Estimates, from a fitted model

ML-estimated formation enthalpy [eV/atom]
HgCsSeCl is -1.1
CeBrO is -3.3
Cu3BiF3 is -1.2
monoclinic ScBr$_{3}$ [#12] is -2.0
As3Se4ClF6 is -1.2
Sb$_{8}$Se$_{9}$ is -0.23
K2LiErCl6 is -2.4
Ag$_{2}$In$_{2}$Gd$_{2}$Se$_{7}$ is -1.1